{"compound": "Li2O", "space_group": "Pnma", "method": "ML-DFT (r2SCAN)", "vibrational free energy (200 K) [meV/atom]": 72.4}
{"compound": "TiGeO4", "space_group": "Cmcm", "method": "ML-r²SCAN+U", "hydrostatic bulk modulus [GPa]": 119}
{"compound": "Cu₈Pb₃Se₁₀S₃", "space_group": "P2₁", "method": "ML-DFT (r2SCAN)", "cohesive energy [eV/atom]": 3.32}
{"compound": "junction between ZnCdSe (Zn fraction 0.375) and Zn₀.₄₃₇₅Hg₀.₃₁₂₅Mg₀.₂₅S₀.₁₂₅Se₀.₈₇₅ on ZnTe(001)", "method": "ML-HSE06 with spin–orbit coupling", "predicted second layer's gap [eV]": 1.33}
{"compound": "Ag₄InSn", "space_group": "P4/mmm", "method": "ML-DFT (r2SCAN)", "elastic constant (C11) [GPa]": 91}
{"compound": "Fm-3m GeTe(100) on P-3m1 Ba3MgNb2O9(01-11), fit 3", "method": "ML-r²SCAN+rVV10", "shortest distance across [Å]": 1.94}
{"compound": "cubic CdSe(110) covered by Ca₄As₂O(001)", "method": "ML-r²SCAN+rVV10 with HSE06 band edges", "conduction offset (film less substrate) [eV]": 1.27}
{"compound": "PbZnO₂", "space_group": "Pna2₁", "system": "T = 300 K", "method": "ML-DFT (r2SCAN)", "frequency below which heat is carried (50%) [cm-1]": 26.9}
{"compound": "Ti₆Ga₃Al", "space_group": "P2₁/m", "method": "ML-DFT (r2SCAN)", "Young's modulus [GPa]": 158}
{"compound": "SrMnGeO₅", "space_group": "Pnnm", "method": "ML-r²SCAN+U", "gap slope with pressure [meV/GPa]": 39}
{"compound": "Sc8Fe7Ni49As16", "space_group": "I4/mmm", "method": "ML-DFT (r2SCAN)", "reflectance (633 nm) [%]": 58.5}
{"compound": "RbSrVCu₂S₅", "space_group": "Imm2", "method": "ML-r²SCAN+rVV10", "distance to the next conduction band [eV]": 0.07}